Neural-network predictions for real and hypothetical materials (not calculations):

[ML-DFT-r2SCAN] LaZnFe2 (P4mm): magnetization = 0.608 T
[ML-r2SCAN+U] Eu2Mg(InO3)2 (C2/m): total magnon bandwidth W_mag = 3.6 meV
[ML-r2SCAN+rVV10 with HSE06 band edges] I4/mmm WSi2(110) on R-3m Ba3Nb2O8(01-15) (remark: this method failed a lab check): Schottky barrier to the valence band = 4.26 eV
[ML-DFT-r2SCAN] V4W3Os (P4/mmm): largest sphere-integrated spin magnetic moment = 0.54 Bohr magnetons
[ML-DFT-r2SCAN] BaCuNiSe3 (P-1): current spin polarization = 17 %
[ML-DFT-HSE06] C17H14ClOTa (P-1): predicted min. direct gap = 3.65 eV
[ML-DFT-r2SCAN] Tb7In4CuSn2Pd8 (Cmmm): R at the reflectance dip = 41.8 %
[ML-DFT-r2SCAN] La3Pt2Al4 (Aem2): optical dielectric constant (real part, 633 nm) = -1.7
[ML-r2SCAN+rVV10] Mg3InBi (P-1): resistivity–mean free path product (ρλ) = 16.9 ×10⁻¹⁶ Ω m²
[ML-r2SCAN shifted to the HSE06 gap] Pa8Si2Ge3O27 (C2/c): lowest photon energy with direct absorption coefficient α_dir ≥ 1 μm⁻¹ = 3.58 eV
[ML-DFT-r2SCAN] Ba3Na3GdIn2As3O16 (P-1): total magnetic moment per atom = 0.154 μ_B/atom
[ML-r2SCAN+U] Y2Mn3In7F20 (C2/m): hole DOS mass m_dh = 7.3 mₑ
[ML-DFT-r2SCAN] NbRh3Ga2 (P4/mmm): imaginary part of the interband dielectric function at 2 eV = 24.9
[ML-r2SCAN+rVV10 with HSE06 band edges] TiSi2(010) [Cmcm]/cubic MgSe(100) contact (remark: this method failed a lab check): Schottky barrier to the valence band = 2.31 eV
[ML-r2SCAN+U] MgSmCoWO6 (P21), at 300 K: median lifetime of heat-carrying phonons = 14.1 ps
[ML-r2SCAN+rVV10] C8F8Ag2N4O5S (P-1): elastic tensor component C33 = 31 GPa
[ML-DFT-r2SCAN] cadmium aluminum selenide (I-42m): elastic tensor component C12 = 36 GPa
[ML-DFT-r2SCAN] Ti5MoNi4 (P4/mmm): elastic tensor component C11 = 222 GPa
[ML-DFT-r2SCAN] ErZrIr6 (P4/mmm): F_vib including zero-point energy at 200 K = -2.3 meV/atom
[ML-DFT-r2SCAN] ErAl3(ScO3)4 (P3): electron mass m* in the basal (ab) plane = 5.5 mₑ
[ML-DFT-r2SCAN] SrMgRh (P4/nmm): crystal density = 4.92 g/cm3
[ML-DFT-r2SCAN] Y2OS2 (P21/c), 300 K: frequency at 90% cumulative lattice thermal conductivity = 158 cm^-1
[ML-DFT-r2SCAN] Hf3NiN (Cmcm): Poisson's ratio σ = 0.270
[ML-DFT-r2SCAN] Sc4Mg3Co (P4/mmm): lowest plasmon energy ħω_pl = 12.3 eV